Machine-learning estimates, not calculations

When a Pm-3m KMgH3 (110)/P-4m2 AlGaAs2 (112) [zincblende (110)] stack is calculated with surrogate r2SCAN+rVV10, the W_sep is 1.2 J m-2. When a P42/mnm MoO2 (100)/Fm-3m Rh (110) stack is calculated with surrogate r2SCAN+rVV10, the W_sep is 2.2 J m-2.